Values estimated by a neural network for materials that may not exist.

Os2Al3 (space group P4/m, No. 83); ML-DFT (r2SCAN); hyperbolic spectral bandwidth Δ(ħω) 0.042 eV